Estimates from a network trained on simulations for real and hypothetical materials (not calculations).

a-Cu₃₉P₃₂Ta₂₅Al₄ by ML-r²SCAN (remark: a learned potential made the glass) → density 9.36 g/cm³
a-Cu₇₇Ga₁₆Y₇ by ML-r²SCAN (remark: a learned potential made the glass) → density 8.07 g/cm³
non-crystalline Si₀.₅₈Ca₀.₃₇Y₀.₀₅O₀.₈₂N₀.₅₂ by ML-r2SCAN+rVV10 (remark: a learned potential made the glass) → density 3.01 g/cm³
amorphous S69Sc31 oxide by ML-r2SCAN+rVV10 (remark: a learned potential made the glass) → density 3.01 g/cm³
non-crystalline ZnO-TiO₂-Ga₂O₃-WO₃ (40.4 mol% TiO₂, 8.5 mol% WO₃ and 6.4 mol% Ga₂O₃, balance ZnO) by ML-r2SCAN+rVV10 (remark: a learned potential made the glass) → density 5.06 g/cm³
non-crystalline S₃₈Te₃₆Ge₂₆ by ML-r2SCAN+rVV10 (remark: a learned potential made the glass) → density 4.11 g/cm³
amorphous Hf61Si39 oxynitride with 44% N by ML-r2SCAN+rVV10 (remark: a learned potential made the glass) → density 7.37 g/cm³
a-Mo₇₀Ga₁₈Cu₁₂ by ML-r²SCAN (remark: a learned potential made the glass) → density 9.44 g/cm³